orthorhombic Rb2PdS (Cmcm) / ML-r2SCAN / enthalpy of formation: -0.82 eV atom⁻¹
orthorhombic C20H14N2O8 (P2_12_12_1) / ML-r²SCAN+rVV10 / enthalpy of formation: -0.22 eV atom⁻¹
orthorhombic ZrTa2Tc3Ni4 (Cmmm) / ML-r2SCAN / enthalpy of formation: -0.29 eV atom⁻¹
trigonal SbAsP10 (P-31m) / ML-r²SCAN+rVV10 / enthalpy of formation: 0.08 eV atom⁻¹
YAg3Co4O12 (Im-3) / ML-r²SCAN+U / enthalpy of formation: -1.20 eV atom⁻¹
monoclinic MnAlNi (C2/c) / ML-r2SCAN / enthalpy of formation: -0.39 eV atom⁻¹
LiAg2AsTeS3 (Pmn21) / ML-optB86b-vdW / enthalpy of formation: -0.25 eV atom⁻¹
monoclinic V11In4Ga3Pt (C2/m) / ML-r2SCAN / enthalpy of formation: -0.19 eV atom⁻¹
rhombohedral Ba3Lu(AlO3)3 (R-3) / ML-HSE06 / enthalpy of formation: -3.17 eV atom⁻¹
tetragonal Zn15Ge16TeAs16P16 (I4/mmm) / ML-r²SCANh / enthalpy of formation: -0.21 eV atom⁻¹
rhombohedral TmCu3Se3 (R-3) / ML-HSE06 / enthalpy of formation: -0.93 eV atom⁻¹
trigonal NaCoZnH6 (P312) / ML-r2SCAN / enthalpy of formation: -0.11 eV atom⁻¹
LaY2Co2Al7 (P4mm) / ML-r2SCAN / enthalpy of formation: -0.47 eV atom⁻¹
trigonal Hf21ZrCuN21 (P3m1) / ML-r2SCAN / enthalpy of formation: -1.79 eV atom⁻¹
monoclinic Zr3Ga3CoRh (Cm) / ML-r2SCAN / enthalpy of formation: -0.67 eV atom⁻¹
YCo2Sb2 (I4/mmm) / ML-r2SCAN / enthalpy of formation: -0.38 eV atom⁻¹